README: all listed values are machine-learned estimates of what the stated method would give and should not be cited as calculations or measurements. Some random noise has been added.

Method: ML-HSE06 hybrid DFT; property: pairing energy (positive means attraction) for neutral pair from neutral constituents; structure: Li on Ge's site next to interstitial Zr in diamond-cubic Ge (Fd-3m); value: 2.5 eV.
For a vacancy of O next to B on Hf's site in monoclinic HfO2 (P21/c), the binding energy (positive if they attract) (between neutral defects) at the ML-HSE06 hybrid DFT level of theory is 3.9 eV.
The ML-HSE06 hybrid DFT result for the pair binding energy (energy released on pairing) for neutral pair from neutral constituents of a defect pair of nitrogen on the silicon site and cadmium on the silicon site (N_Si–Cd_Si) in zinc-blende SiGe (F-43m, chemically ordered alloy) is 1.2 eV.
We report the ML-HSE06 hybrid DFT binding energy (positive if they attract) (between neutral defects) for Br on Ge's site next to Re on Si's site in zinc-blende SiGe (F-43m, an ordered alloy) as about 2.3 eV.
The predicted interfacial segregation energy (energy at the preferred interface site, taking the semiconductor interior as zero) for a substitutional antimony atom sitting between the Zr2Si (relaxed from COD 2310931) film and the SiGe(100) surface (remark: an idealized interface), using ML-r2SCAN meta-GGA, is about -1.7 eV.
